Machine-learning estimates, not calculations

When the P-Pd pair (P_{C}–Pd_{C}) in 4H-carborundum is calculated with ML-predicted HSE (remark: shallow levels aren't counted), the (+/0) level's depth below the conduction band minimum is 1.5 eV.